Neural-network predictions for real and hypothetical materials.

Q: What does ML-HSE06 give for Nb on Ti's site in Rb2BaLi6TiSe7 (P21) (remark: further charges may be stable)?
A: The transition level above valence band (+1/0) is 1.86 eV.

Q: What does ML-HSE06 give for Se<sub>Mg</sub> in tetragonal Mg<sub>2</sub>SeO (P-4m2) (remark: further charges may be stable)?
A: The transition level above valence band (+1/0) is 1.08 eV.

Q: What does ML-HSE06 give for F<sub>Te</sub> in hexagonal MoTe<sub>2</sub> (P6<sub>3</sub>/mmc) (remark: further charges may be stable)?
A: The transition level above valence band (+1/0) is 0.58 eV.

Q: What does ML-HSE06 give for Vac<sub>Bi</sub> in monoclinic Bi<sub>2</sub>TeF<sub>4</sub> (Cm) (remark: further charges may be stable)?
A: The transition level above valence band (+1/0) is 0.46 eV.

Task: estimate the ML-HSE06 result for Si<sub>Al</sub> in tetragonal AgCd<sub>2</sub>AlS<sub>4</sub> (I-42m) (remark: further charges may be stable).
Answer: transition level above valence band (+1/0) 2.47 eV

Task: estimate the ML-HSE06 result for Sn vacancy in Sn3P4 (Fd-3m) (remark: further charges may be stable).
Answer: transition level above valence band (+1/0) 0.53 eV

Task: estimate the ML-HSE06 result for N<sub>O</sub> in triclinic ordered In<sub>0.5</sub>Ga<sub>1.5</sub>O<sub>3</sub> (P-1) (remark: further charges may be stable).
Answer: transition level above valence band (+1/0) 1.00 eV

Task: estimate the ML-HSE06 result for W on Mg's site in MgWO4 (C2/m) (remark: further charges may be stable).
Answer: transition level above valence band (+1/0) 4.56 eV

Q: What does ML-HSE06 give for Zn on Cs's site in Cs2PdH6 (Fm-3m) (remark: further charges may be stable)?
A: The transition level above valence band (+1/0) is 3.15 eV.

Q: What does ML-HSE06 give for Mg on Na's site in Na2InBS4 (I-4) (remark: further charges may be stable)?
A: The transition level above valence band (+1/0) is 3.00 eV.

Task: estimate the ML-HSE06 result for Li on Hg's site in Hg2GeO4 (Fddd) (remark: further charges may be stable).
Answer: transition level above valence band (+1/0) 0.35 eV

Q: What does ML-HSE06 give for Vac<sub>K</sub> in orthorhombic K<sub>2</sub>Sn<sub>2</sub>O<sub>3</sub> (Pnma) (remark: further charges may be stable)?
A: The transition level above valence band (+1/0) is 0.05 eV.

Q: What does ML-HSE06 give for V on Hf's site in Ba4Hf3O10 (I4/mmm) (remark: further charges may be stable)?
A: The transition level above valence band (+1/0) is 1.80 eV.

Q: What does ML-r2SCAN+rVV10 with HSE06 band edges give for Sn<sub>i</sub> in monoclinic SnB<sub>2</sub>S<sub>4</sub> (P2<sub>1</sub>/c) (remark: further charges may be stable)?
A: The transition level above valence band (+1/0) is 1.63 eV.

Task: estimate the ML-r2SCAN with HSE06 band edges result for S<sub>Sb</sub> in orthorhombic Mg<sub>2</sub>SbN<sub>3</sub> (Cmc2<sub>1</sub>) (remark: further charges may be stable).
Answer: transition level above valence band (+1/0) 2.20 eV

Q: What does ML-r2SCAN+rVV10 with HSE06 band edges give for O<sub>As</sub> in cubic ordered In<sub>0.875</sub>Al<sub>0.125</sub>As (F-43m) (remark: further charges may be stable)?
A: The transition level above valence band (+1/0) is 0.62 eV.

Task: estimate the ML-r2SCAN+rVV10 with HSE06 band edges result for Mg on Sc's site in MgSc2S4 (Cmc21) (remark: further charges may be stable).
Answer: transition level above valence band (+1/0) 0.11 eV

Task: estimate the ML-r2SCAN with HSE06 band edges result for Li on N's site in Li2TiN2 (Ibca) (remark: further charges may be stable).
Answer: transition level above valence band (+1/0) 2.40 eV

Q: What does ML-r2SCAN with HSE06 band edges give for interstitial Si in NaAlSi2O6 (C2/c) (remark: further charges may be stable)?
A: The transition level above valence band (+1/0) is 5.10 eV.

Task: estimate the ML-r2SCAN with HSE06 band edges result for O<sub>S</sub> in monoclinic Ga<sub>2</sub>TeS<sub>2</sub> (Cc) (remark: further charges may be stable).
Answer: transition level above valence band (+1/0) 0.01 eV

Task: estimate the ML-HSE06 result for F<sub>O</sub> in orthorhombic BaTi<sub>2</sub>O<sub>5</sub> (Pnma) (remark: further charges may be stable).
Answer: transition level above valence band (+1/0) 3.88 eV

Q: What does ML-r2SCAN+rVV10 with HSE06 band edges give for Si<sub>Ga</sub> in tetragonal Ba<sub>3</sub>GaSe<sub>4</sub>Br (I4/mcm) (remark: further charges may be stable)?
A: The transition level above valence band (+1/0) is 2.70 eV.

Q: What does ML-r2SCAN with HSE06 band edges give for O<sub>i</sub> in monoclinic MgP<sub>2</sub>O<sub>6</sub> (C2/c) (remark: further charges may be stable)?
A: The transition level above valence band (+1/0) is 1.50 eV.

Task: estimate the ML-HSE06 result for Cl on Se's site in Ba2B4Se13 (P21/c) (remark: further charges may be stable).
Answer: transition level above valence band (+1/0) 0.79 eV

Task: estimate the ML-r2SCAN+rVV10 with HSE06 band edges result for Tc<sub>As</sub> in orthorhombic Ca<sub>3</sub>As<sub>4</sub> (Fdd2) (remark: further charges may be stable).
Answer: transition level above valence band (+1/0) 0.41 eV

Q: What does ML-r2SCAN with HSE06 band edges give for Sr<sub>i</sub> in orthorhombic Ba<sub>3</sub>Sr<sub>4</sub>S<sub>7</sub> (Immm) (remark: further charges may be stable)?
A: The transition level above valence band (+1/0) is 3.22 eV.

Task: estimate the ML-r2SCAN+rVV10 with HSE06 band edges result for interstitial Sr in Sr4Te3S (Pmn21) (remark: further charges may be stable).
Answer: transition level above valence band (+1/0) 2.71 eV

Q: What does ML-r2SCAN+rVV10 with HSE06 band edges give for Te<sub>Sb</sub> in monoclinic Sb<sub>2</sub>S<sub>3</sub> (C2/m) (remark: further charges may be stable)?
A: The transition level above valence band (+1/0) is 1.15 eV.

Task: estimate the ML-HSE06 result for a substitutional bismuth impurity at the aluminum site in BaSr₂AlO₄F (#140) (remark: further charges may be stable).
Answer: transition level above valence band (+1/0) 2.16 eV

Task: estimate the ML-HSE06 result for H<sub>i</sub> in tetragonal GeO<sub>2</sub> (P4<sub>2</sub>/mnm) (remark: further charges may be stable).
Answer: transition level above valence band (+1/0) 3.75 eV

Q: What does ML-r2SCAN with HSE06 band edges give for Al<sub>S</sub> in hexagonal As<sub>2</sub>S<sub>3</sub> (P6<sub>3</sub>cm) (remark: further charges may be stable)?
A: The transition level above valence band (+1/0) is 1.18 eV.

Task: estimate the ML-r2SCAN with HSE06 band edges result for Si<sub>Ga</sub> in trigonal GaAsO<sub>4</sub> (P3<sub>1</sub>21) (remark: further charges may be stable).
Answer: transition level above valence band (+1/0) 4.91 eV